Approximate values from a learned model for known or invented materials (not first-principles results)

ML-r2SCAN meta-GGA predicts that the (11-20) surface plane of hexagonal La3CuSnS7 in P6_3, hexagonal has a valence band maximum below the vacuum level of 4.30 eV.

ML-r2SCAN+rVV10 gives the (100) surface plane of monoclinic Ga2O3 (gallium sesquioxide) in C2/m, monoclinic a valence band maximum below the vacuum level of 7.33 eV.

ML-r2SCAN meta-GGA predicts that the (011) surface plane of orthorhombic BiTiVO6 in P2_12_12, orthorhombic has a valence band maximum below the vacuum level of 7.09 eV.

ML-r2SCAN+rVV10 gives the (100) surface plane of orthorhombic Cd2BeTe2Se in Cmc2_1, orthorhombic a valence band maximum below the vacuum level of 5.77 eV.

ML-r2SCAN meta-GGA predicts that the (010) surface of Dy2ZnGa2O7 in Pnnm (remark: 4f levels left out) has a valence band maximum below the vacuum level of 6.39 eV.

ML-r2SCAN meta-GGA gives the (10-10) surface of LaTlV4Bi2O16 in P63/m a valence band maximum below the vacuum level of 7.45 eV.

ML-r2SCAN+rVV10 predicts that the (21-32) surface plane of hexagonal MoB2S4 in P-6m2, hexagonal has a valence band maximum below the vacuum level of 5.60 eV.

ML-r2SCAN meta-GGA gives the (10-10) surface plane of hexagonal Gd3SbO7 in P-62m, hexagonal a valence band maximum below the vacuum level of 5.89 eV.

ML-r2SCAN+rVV10 gives the (100) surface plane of tetragonal Cs3ZnCl3F2 in I4/mcm, tetragonal a valence band maximum below the vacuum level of 5.82 eV.

ML-r2SCAN+rVV10 predicts that the (103) surface of Sr5Y3ZnSbO9 in C2/m has a valence band maximum below the vacuum level of 2.58 eV.

ML-r2SCAN meta-GGA gives the (10-11) surface plane of rhombohedral ErCuO2 in R-3m, rhombohedral (remark: 4f levels left out) a valence band maximum below the vacuum level of 3.92 eV.

ML-r2SCAN meta-GGA predicts that the (11-20) surface plane of rhombohedral Y3AsSe3 in R3c, rhombohedral has a valence band maximum below the vacuum level of 4.94 eV.